Neural-network predictions for possibly hypothetical materials (not simulated directly).

| Formula | Functional | Ideal work of separation (unrelaxed) [J m-2] |
|---|---|---|
| monolayer GaSe supported on Pd(100) | ML-r²SCAN+rVV10 | 1.25 |
| monolayer α-In2Se3 (tetrahedral In down) supported on Pb(100) | ML-r²SCAN+rVV10 | 0.28 |
| monolayer HfS2 supported on Hf(10-10) | ML-r²SCAN+rVV10 | 2.74 |
| monolayer BiOBr supported on PtTe2 | ML-r²SCAN+rVV10 | 0.22 |
| monolayer ZrSe2 supported on W(111) | ML-r²SCAN+rVV10 | 1.98 |
| monolayer PbI2 supported on Zr(10-10) | ML-r²SCAN+rVV10 | 2.63 |
| monolayer SnSe supported on graphite | ML-r²SCAN+rVV10 | 0.35 |
| monolayer PdSe2 supported on HfN(100) | ML-r²SCAN+rVV10 | 3.71 |
| monolayer antimonene supported on Ir(110) | ML-r²SCAN+rVV10 | 3.72 |
| monolayer InSe supported on VTe2 | ML-r²SCAN+rVV10 | 0.25 |
| monolayer HfSe2 supported on Cd(0001) | ML-r²SCAN+rVV10 | 0.52 |
| monolayer PdSe2 on Mo(110) | ML-r²SCAN+rVV10 | 4.63 |
| monolayer SnS supported on PtTe2 | ML-r²SCAN+rVV10 | 0.36 |
| monolayer TiS3 supported on Ta2Se | ML-r²SCAN+rVV10 | 0.44 |
| monolayer WS2 supported on ZrSiSe | ML-r²SCAN+rVV10 | 0.30 |
| monolayer WSSe (Se side down) on Rh(111) | ML-r²SCAN+rVV10 | 1.23 |